Values estimated by a neural network (not calculations).

compound  symmetry  theory  density [g/cm³]
La2Ru4BiAs3  P-4m2  ML-DFT (r2SCAN)  9.5
MnInCoSnB4  P4mm  ML-DFT (r2SCAN)  6.94
Cs2RbGdI6  Fm-3m  ML-r²SCAN+rVV10  4.09
Mg9Cu3Si16O40F8  Cc  ML-r²SCAN+rVV10  3.42